# Predictions of a model fitted to DFT for real and hypothetical materials

When HoIn (I41/amd) is calculated with ML-r²SCAN, the ωp is 3.1 eV.

We ran ML-r²SCAN on monoclinic Ag₄Au₃Pt₂ (C2/m, #12) and found that its ωp is 6.1 eV.

We ran ML-r²SCAN on orthorhombic Ag₂₆Ba₃Mg₂Mn₄ (Imm2, #44) and found that its ωp is 3.4 eV.

When Cu2PtSn (Pmmn) is calculated with ML-r²SCAN, the ωp is 6.8 eV.

When orthorhombic Co₂FeTc (Cmcm, #63) is calculated with ML-r²SCAN, the ωp is 3.0 eV.

When La4Mg12Ni12IrS3 (R-3m) is calculated with ML-r²SCAN, the ωp is 2.4 eV.

When Mn3Ga5CoIr4 (Cmcm) is calculated with ML-r²SCAN, the ωp is 3.4 eV.

When tetragonal PdPt₂Sb (P4/mmm, #123) is calculated with ML-r²SCAN, the ωp is 4.5 eV.